Estimates, from a fitted model

# ML-estimated band-gap energy [eV]; ML-estimated ε_0; ML-estimated formation enthalpy per atom [eV/at.]; ML-estimated characteristic Debye temperature [K]
P2WS4.25O0.75Se: 1.93 8.3 -0.57 190
KRbP2Se8: 2.29 9.0 -0.54 150
La2GeBr0.8I1.2: 0.52 16.4 -1.57 170
Sr5Ge2N6: 2.24 15.8 -0.83 340
H3C6ISN2: 2.95 4.11 0.17 210
Zn(HSe)2: 3.47 6.8 -0.38 200
Te2SbS2I3: 1.34 18.7 -0.12 130
Er2TlAsS7: 2.17 13.9 -1.13 230
Na2SiP2Se6: 2.25 10.5 -0.60 180
Cs4SbAs3Te7: 0.69 16.1 -0.58 120
HO2Y: 5.80 12.7 -2.92 470
LiFe2Cr3O8: 1.75 15.5 -2.15 590
RuCaMnTaO6: 1.02 22.5 -2.49 420
Hg2Ga4Hf2Se5S7: 2.10 14.3 -0.96 200
La0.5Tb1.5O3 (P-3m1): 4.81 20.7 -3.84 370
Cs0.5K0.5SmZnTe3: 1.71 12.4 -1.24 150
BeCsH3: 5.18 6.8 -0.27 250
Ag2SrGeO4 (I-42m): 2.10 11.5 -1.64 250
AuCsS5: 2.11 8.9 -0.38 150
Bi0.79Sb1.21Se3: 0.91 94 -0.27 170
PrV2LaO8: 3.28 13.2 -3.14 370
Ga1.65Sb0.35Te0.15: 0.75 28.7 -0.12 210
AgGaS1.8Te0.2: 2.45 9.1 -0.60 240
ZnCd2MgTe4: 2.05 9.5 -0.64 180
Ba2Sb3IO6: 2.99 12.3 -2.04 210
AlSr3S4Cl (Pnma): 4.20 11.1 -2.23 290
Er3InS6: 2.21 15.2 -1.92 270
LiV2I3O13: 2.38 16.5 -1.22 310
MnAlBiO5 (P-1): 1.77 26.1 -2.17 430
Mn0.15Zn0.85SiN2: 3.93 9.9 -1.01 690
YKSe2: 3.27 10.7 -2.02 260
IrBa2Ca2O6: 0.98 16.3 -2.61 340